- PdBr$_{2}$Cl$_{6}$ [Pnnm]: ML-r2SCAN+rVV10 shifted to the HSE06 gap refractive index at 589 nm (along c) 3.13
- Cd$_{3}$Mg$_{2}$Se$_{5}$ [I$\bar{4}$m2]: ML-r2SCAN shifted to the HSE06 gap refractive index at 589 nm (along c) 2.48
- Co$_{2}$Hf$_{2}$PrTeO$_{11}$ [P6$_{3}$mc]: ML-r2SCAN+U shifted to the HSE06 gap refractive index at 589 nm (along c) 2.03
- CoCO$_{3}$F [P2/m]: ML-r2SCAN+U shifted to the HSE06 gap refractive index at 589 nm (along c) 1.90
- GaCd$_{2}$LiSe$_{4}$ [I$\bar{4}$2m]: ML-r2SCAN shifted to the HSE06 gap refractive index at 589 nm (along c) 2.59
- PuCuTe$_{2}$ [Pmn2$_{1}$]: ML-r2SCAN+rVV10 shifted to the HSE06 gap refractive index at 589 nm (along c) 3.43
- Ca$_{3}$As$_{2}$ [I$\bar{4}$2d]: ML-r2SCAN+rVV10 shifted to the HSE06 gap refractive index at 589 nm (along c) 3.47
- W$_{3}$CsRb$_{2}$F$_{12}$ [R$\bar{3}$m]: ML-r2SCAN+U shifted to the HSE06 gap refractive index at 589 nm (along c) 1.56
- Cr$_{2}$AlCa$_{6}$N$_{9}$ [P$\bar{3}$]: ML-r2SCAN shifted to the HSE06 gap refractive index at 589 nm (along c) 2.67
- MnSr$_{2}$BaPHF$_{4}$ [P2$_{1}$2$_{1}$2$_{1}$]: ML-r2SCAN shifted to the HSE06 gap refractive index at 589 nm (along c) 2.12
- MoNbSr$_{2}$N$_{5}$ [Pna2$_{1}$]: ML-r2SCAN shifted to the HSE06 gap refractive index at 589 nm (along c) 2.61
- Cs₂TaSI₅ [No. 107]: ML-r2SCAN shifted to the HSE06 gap with spin–orbit coupling refractive index at 589 nm (along c) 2.63